These calculated values have been blurred a little, so none is exact.

In the case of a complex of C on the P site and Cd on the In site in InP (remark: C_P–Cd_In(+2) can rearrange into a lower defect; the host may rearrange around C_P–Cd_In(+2); C_P–Cd_In can rearrange into a lower defect), the metastable double donor level (2+/+) above Ev from approximate DFT-r2SCAN is about 0.34 eV.
For a complex of In on the Sn site and an O monovacancy in alpha-SnO, the metastable acceptor level (0/-) above Ev at the approximate DFT-r2SCAN level of theory is 0.5 eV.
In the approximate DFT-r2SCAN description of C on O's site next to Si on Hf's site in HfZrO4 (Pc, an ordered alloy), the metastable triple donor level (3+/2+) above Ev is 2.40 eV.
Approximate PBE0 metastable acceptor level (0/-) above Ev for a complex of B on the Al site and S on the N site in AlN: 5.4 eV.
For a complex of Sr on the Hf site and an O monovacancy in HfZrO₄ (Pc, ordered alloy structure), the metastable donor level (+/0) above Ev at the approximate DFT-HSE06 level of theory is 1.3 eV.
With approximate DFT-HSE06, the metastable donor level (+/0) above Ev for a complex of Ge on the Y site and Zr on the Y site in C-type Y₂O₃ is 2.50 eV.
For B on Si's site next to a vacancy of N in Si2N2O (Cmc21) (remark: B_Si–v_N can rearrange into a lower defect), the metastable donor level (+/0) above Ev at the approximate DFT-r2SCAN level of theory is about 0.20 eV.
At the approximate PBE0 level, the metastable donor level (+/0) above Ev for Hf on Al's site next to N on O's site in rhombohedral LaAlO3 (R-3c) is about 1.69 eV.
Within the approximate DFT-r2SCAN approximation, the metastable double acceptor level (-/2-) above Ev for a complex of Si on the Hf site and a Zr monovacancy in HfZrO₄ (Pc, ordered alloy structure) (remark: the host may rearrange around Si_Hf–v_Zr(-1); Si_Hf–v_Zr can rearrange into a lower defect) takes the value 1.65 eV.
The value we adopt for the approximate DFT-r2SCAN metastable double acceptor level (-/2-) above Ev of a complex of C on the O site and Si on the Hf site in HfZrO₄ (Pc, ordered alloy structure) is 2.84 eV.
Modelling S on O's site next to Zn on Ga's site in beta-Ga2O3 (C2/m) with approximate DFT-HSE06, one finds that the metastable triple donor level (3+/2+) above Ev is about 2.2 eV.
